- Y4TiN5 (I4): ML-DFT (PBEsol) estimated band-gap energy 0.00 eV
- GaMgLaTe4 (Ama2): ML-r2SCAN+rVV10 estimated band-gap energy 1.00 eV
- NpCe4S10 (I4/m): ML-r2SCAN+rVV10 estimated band-gap energy 0.69 eV
- In9Al4Sr7 (Fmm2): ML-r2SCAN meta-GGA estimated band-gap energy 0.00 eV
- SrZn4InP4Ir6 (Amm2): ML-r2SCAN meta-GGA estimated band-gap energy 0.00 eV
- Al3Ge (I4/mcm): ML-r2SCAN meta-GGA estimated band-gap energy 0.00 eV
- Mn2AgTl2Br6 (C2/m): ML-r2SCAN+rVV10 estimated band-gap energy 2.33 eV
- ZrAgNaS3 (P2_1/m): ML-r2SCAN meta-GGA estimated band-gap energy 1.06 eV